Estimates for ideal, clean interfaces

WC(10-10) on top of YN(100) was studied in estimated r2SCAN+rVV10 (remark: this method failed a lab check: work of separation), where its work of separation per unit area equals 1.49 J/m2.

TaRu(101) on top of RbNdO2(10-14) was studied in estimated r2SCAN+rVV10 (remark: this method failed a lab check: work of separation), where its work of separation per unit area equals 1.24 J/m2.

TaP(101) on top of Na2HgO2(001) was studied in estimated r2SCAN+rVV10 (remark: this method failed a lab check: work of separation), where its work of separation per unit area equals 1.2 J/m2.

Within estimated r2SCAN+rVV10, Nb2Se(001) on top of SrHg(100) is found to have a work of separation per unit area of 1.28 J/m2.

Mn5Ge3(10-10) on top of AgInSe2(110) was studied in estimated r2SCAN+rVV10 (remark: this method failed a lab check: work of separation), where its work of separation per unit area equals 1.06 J/m2.

Cu(111) on top of Ca3PN(110) was studied in estimated r2SCAN+rVV10 (remark: this method failed a lab check: work of separation), where its work of separation per unit area equals 1.12 J/m2.

Within estimated r2SCAN+rVV10, CaTi2O4(021) on top of HfH2(112) is found to have a work of separation per unit area of 2.71 J/m2.

Within estimated r2SCAN+rVV10, ScGe(001) on top of Mo(110) is found to have a work of separation per unit area of 3.38 J/m2.